Machine-learning estimates, not calculations

1. P21/c MoO2(10-1) on Cmcm SrSn(010): estimated r2SCAN+rVV10 work of separation 1.5 J/m²
2. Pnma Pd3B(001) on Pm-3m Ba3SnO(100): estimated r2SCAN+rVV10 work of separation 2.1 J/m²
3. Sr(10-10) (P6_3/mmc) on ZrB12(110) (Fm-3m): estimated r2SCAN+rVV10 work of separation 2.7 J/m²
4. Pm-3m HoHg(111) on P6/mmm NbB2(10-11): estimated r2SCAN+rVV10 work of separation 2.6 J/m²
5. GaN(110) (F-43m) on SnS2(0001) (P-3m1): estimated r2SCAN+rVV10 work of separation 0.4 J/m²
6. MgI2(0001) (P-3m1) on Mg2Sn(111) (Fm-3m): estimated r2SCAN+rVV10 work of separation 0.2 J/m²
7. Pb(111) (Fm-3m) on Cu3Al(001) (Pmmn): estimated r2SCAN+rVV10 work of separation 1.7 J/m²
8. Pb(110) (Fm-3m) on Re(0001) (P6_3/mmc): estimated r2SCAN+rVV10 work of separation 2.1 J/m²
9. NaYS2(0001) (R-3m) on PbI2(0001) (P6_3mc): estimated r2SCAN+rVV10 work of separation 0.3 J/m²
10. Au(110) (Fm-3m) on PrB6(111) (Pm-3m): estimated r2SCAN+rVV10 work of separation 1.8 J/m²
11. P63/mmc Sm(0001) on Pm-3n Nb3Au(100): estimated r2SCAN+rVV10 work of separation 3.2 J/m²
12. Ta2AlC(0001) (P6_3/mmc) on KN3(100) (I4/mcm): estimated r2SCAN+rVV10 (remark: this method failed a lab check: work of separation) work of separation 1.1 J/m²